Surrogate-model predictions

At the ML-HSE06 level, a complex of vanadium substituting for Si and the Li interstitial in 4H-SiC (remark: shallow levels aren't counted) shows an E(2+/1+) - E$_{VBM}$ of 0.63 eV.
According to ML-estimated HSE06, an interstitial Cl atom as a nearest neighbour of the Hf_Ge substitutional defect in rutile GeO2 (remark: shallow levels aren't counted) has a +2/+1 level relative to the VBM of 0.27 eV.